Estimates, from a fitted model

Columns: ML-estimated index of refraction; ML-estimated Debye temperature θ_D [K]
K<sub>5</sub>V<sub>2</sub>P<sub>3</sub>O<sub>15</sub> is 1.63, 334
ZrZn<sub>2</sub>O<sub>4</sub> is 2.02, 479
Sr<sub>0.5</sub>Be<sub>0.5</sub>LiFeF<sub>6</sub> is 1.46, 395
KAl<sub>0.8</sub>Ga<sub>0.2</sub>I<sub>4</sub> is 1.88, 108
Tl<sub>3</sub>AsO<sub>3</sub> is 2.50, 139
Y0.97La0.03O1.4H0.2 is 1.98, 463
Rb<sub>2</sub>K<sub>4</sub>Fe<sub>2</sub>S<sub>5</sub> is 1.98, 211
Rb<sub>2</sub>PbTa<sub>2</sub>O<sub>8</sub> is 2.03, 311
Rb<sub>2</sub>Ti<sub>0.6</sub>Zr<sub>0.4</sub>F<sub>6</sub> is 1.45, 247
Ba<sub>2</sub>LiTaIn<sub>2</sub>Se<sub>8</sub> is 2.48, 177
SrCa(SiO<sub>3</sub>)<sub>2</sub> is 1.67, 538
K<sub>3</sub>Li<sub>3</sub>Fe<sub>2</sub>F<sub>12</sub> [Ia-3d] is 1.42, 389
Rb2PbF6 is 1.46, 172
Lu<sub>3</sub>Fe<sub>5</sub>Se<sub>12</sub> is 3.59, 204
SBa5O8 [P21/c] is 1.81, 272
Cr(SeO<sub>3</sub>)Cl is 2.00, 332
BaTe(SiO3)3 is 1.71, 398
NNa<sub>4</sub>Na<sub>2</sub>PO<sub>4</sub> is 1.59, 438
NTe2 is 3.98, 161
RbGaWS4 is 2.33, 194
AgGdO<sub>2</sub> [Ibam] is 2.15, 256
BeSiBr<sub>6</sub> is 1.80, 129
F<sub>4</sub>LiSc is 1.47, 493
RbBr0.3Cl0.7F4 is 1.46, 164